ML-r²SCAN gives Sc₄TiN₅ (C2/m) a formation energy of -2.14 eV per atom. ML-r²SCAN gives Hf2SnC (P-62m) a formation energy of -0.80 eV per atom.